Estimates for ideal, clean interfaces

{"compound": "cubic LaPd3(111)/trigonal SrSb2O6(10-11)", "method": "ML-estimated r2SCAN+rVV10", "remark": "this method failed a lab check: work of separation", "ideal work of separation [J/m²]": 1.74}
{"compound": "orthorhombic BaPd(010)/CrB-type TaB(111)", "method": "ML-estimated r2SCAN+rVV10", "ideal work of separation [J/m²]": 1.47}
{"compound": "La(001) on MgAl2O4(001) (spinel structure)", "method": "ML-estimated r2SCAN+rVV10", "remark": "this method failed a lab check: a work of adhesion's change between two substrates", "ideal work of separation [J/m²]": 0.72}
{"compound": "body-centered cubic Mo(111)/orthorhombic Ru5Si3(110)", "method": "ML-estimated r2SCAN+rVV10", "ideal work of separation [J/m²]": 5.12}
{"compound": "Ir(111) on WSi2(110) (molybdenum disilicide structure)", "method": "ML-estimated r2SCAN+rVV10", "remark": "this method has passed no lab check, and failed one on pairs that react", "ideal work of separation [J/m²]": 4.75}
{"compound": "bixbyite Dy2O3(110)/cubic CdSe(110)", "method": "ML-estimated r2SCAN+rVV10", "ideal work of separation [J/m²]": 0.67}
{"compound": "oP10-CrB4(101)/scheelite-type SrZnF4(001)", "method": "ML-estimated r2SCAN+rVV10", "remark": "this method failed a lab check: work of separation", "ideal work of separation [J/m²]": 0.9}
{"compound": "hexagonal WN(10-10)/rhombohedral NaBiO3(0001)", "method": "ML-estimated r2SCAN+rVV10", "remark": "this method failed a lab check: work of separation", "ideal work of separation [J/m²]": 0.37}
{"compound": "tetragonal FeNi(101)/hexagonal Ru2B3(10-11)", "method": "ML-estimated r2SCAN+rVV10", "ideal work of separation [J/m²]": 4.58}
{"compound": "Fm-3m Ag(100) on P63/mmc Ti3Al(10-10)", "method": "ML-estimated r2SCAN+rVV10", "ideal work of separation [J/m²]": 2.92}
{"compound": "cubic BaTe(100)/monoclinic BiVO4(010)", "method": "ML-estimated r2SCAN+rVV10", "ideal work of separation [J/m²]": 0.95}
{"compound": "C2/m BaBiO3(111) on F-43m CuI(110)", "method": "ML-estimated r2SCAN+rVV10", "ideal work of separation [J/m²]": 0.78}
{"compound": "tetragonal Hf3Te2(001)/monoclinic Pt6Si5(001)", "method": "ML-estimated r2SCAN+rVV10", "ideal work of separation [J/m²]": 0.92}
{"compound": "hexagonal YSi2(11-20)/hexagonal CdS(0001)A", "method": "ML-estimated r2SCAN+rVV10", "remark": "this method failed a lab check: work of separation", "ideal work of separation [J/m²]": 1.41}
{"compound": "tetragonal CoGa3(001)/orthorhombic In4Se3(010)", "method": "ML-estimated r2SCAN+rVV10", "remark": "this method failed a lab check: work of separation", "ideal work of separation [J/m²]": 0.97}
{"compound": "R-3m Pt3Te4(0001) on I4/m Ta4N5(001)", "method": "ML-estimated r2SCAN+rVV10", "ideal work of separation [J/m²]": 1.19}
{"compound": "tetragonal NbTe4(100)/cubic Rb2O(110)", "method": "ML-estimated r2SCAN+rVV10", "remark": "this method failed a lab check: work of separation", "ideal work of separation [J/m²]": 0.68}
{"compound": "Fm-3m Co(100) on P63/mmc Hf(0001)", "method": "ML-estimated r2SCAN+rVV10", "ideal work of separation [J/m²]": 4.78}
{"compound": "orthorhombic YSi(001)/cubic RuAl(110)", "method": "ML-estimated r2SCAN+rVV10", "ideal work of separation [J/m²]": 3.03}
{"compound": "tetragonal HfH2(101)/wurtzite CuI(10-10)", "method": "ML-estimated r2SCAN+rVV10", "remark": "this method failed a lab check: work of separation", "ideal work of separation [J/m²]": 0.9}
{"compound": "orthorhombic ZrPtGe(001)/cubic HfN(100)", "method": "ML-estimated r2SCAN+rVV10", "ideal work of separation [J/m²]": 2.71}
{"compound": "inverse perovskite Ti3InN(111)/face-centered cubic Pt(111)", "method": "ML-estimated r2SCAN+rVV10", "ideal work of separation [J/m²]": 5.38}
{"compound": "marcasite-type NiSb2(101)/cubic ScPtSb(110)", "method": "ML-estimated r2SCAN+rVV10", "remark": "this method failed a lab check: work of separation", "ideal work of separation [J/m²]": 1.5}
{"compound": "tetragonal TiGa3(001)/hexagonal LaGa2(10-12)", "method": "ML-estimated r2SCAN+rVV10", "ideal work of separation [J/m²]": 2.08}
{"compound": "orthorhombic PrScO3(001)/tetragonal TmOI(001)", "method": "ML-estimated r2SCAN+rVV10", "ideal work of separation [J/m²]": 0.65}
{"compound": "body-centered cubic Li(100)/β-Li3Sb(100)", "method": "ML-estimated r2SCAN+rVV10", "remark": "this method failed a lab check: work of separation", "ideal work of separation [J/m²]": 1.03}
{"compound": "orthorhombic Nb5B6(010)/tetragonal Hf3Si2(100)", "method": "ML-estimated r2SCAN+rVV10", "ideal work of separation [J/m²]": 4.34}
{"compound": "I41/amd YPO4(100) on P21212 As2SO6(001)", "method": "ML-estimated r2SCAN+rVV10", "ideal work of separation [J/m²]": 0.47}
{"compound": "Ti(0001) on a ZrC(001) substrate", "method": "ML-estimated r2SCAN+rVV10", "remark": "this method has passed no lab check, and failed one on pairs that react", "ideal work of separation [J/m²]": 3.53}
{"compound": "cubic TiIr3(100)/tetragonal TiAl(001)", "method": "ML-estimated r2SCAN+rVV10", "ideal work of separation [J/m²]": 7.49}
{"compound": "Pm-3m PrB6(111) on Pnnm NiSb2(010)", "method": "ML-estimated r2SCAN+rVV10", "ideal work of separation [J/m²]": 0.92}
{"compound": "cubic CaTe(100)/orthorhombic In4Te3(010)", "method": "ML-estimated r2SCAN+rVV10", "ideal work of separation [J/m²]": 0.31}